Estimates for ideal, clean interfaces

ML-r2SCAN+rVV10 predicts that the ZnTiO$_{3}$(10$\bar{1}$4)–In(101) interface (remark: this method failed a lab check: a work of adhesion's change between two substrates) has a work of separation (WoS) of 0.59 J m-2.